Estimated by a model fitted to DFT

theta-Al2O3, Mg occupying one Al site and a single Cu atom replacing Al on neighbouring sites by ML-predicted HSE06 => binding energy of the -2 complex -0.33 eV
zinc-blende GaP (space group F-43m), Na interstitial adjacent to the O-on-P substitution by surrogate HSE06 (remark: shallow levels aren't counted) => ε(+2/0) measured down from the conduction band edge 1.42 eV
tetragonal rutile SnO2, nearest-neighbor pair of Fe in place of one Sn atom and Ca in place of one Sn atom by ML-HSE06 => energy lowering upon pairing, Ca_Sn(-1) + Fe_Sn(+1) → Ca_Sn–Fe_Sn(0) 1.32 eV
bixbyite Y2O3, -1 state of interstitial B by surrogate r2SCAN => activation energy for migration 1.85 eV
hafnon, HfSiO4, interstitial Sr with charge +2 by ML-HSE06 => diffusion barrier 0.47 eV
diamond (C), complex formed by a substitutional indium atom and vanadium at an interstitial site by ML-predicted HSE => association energy for neutral defects (isolated defects minus complex) 4.8 eV
β-Si3N4, Hf on Si's site next to Zn on Si's site by ML-HSE06 (remark: shallow levels aren't counted) => position of the -1/-2 level above the VBM 1.55 eV
wurtzite GaN, first-neighbour pair formed by the Cu-on-Ga substitution and an interstitial Ga atom by surrogate HSE06 (remark: shallow levels aren't counted) => E(+2/+1) − E_VBM 0.06 eV